Rough figures, taken from calculations and perturbed at random

{"compound": "m-HfO₂", "system": "(C_O–W_Hf) defect complex", "method": "approximate HSE06 hybrid DFT", "remark": "C_O–W_Hf can rearrange into a lower defect", "Eb (C_O⁻² + W_Hf⁺¹ -> (C_O-W_Hf)⁻¹, positive if bound) [eV]": 1.53}
{"compound": "GaAs", "system": "(Mg_Ga–Si_Ga) defect complex", "method": "approximate HSE06 hybrid DFT", "Eb (neutral defects, positive if bound) [eV]": 2.29}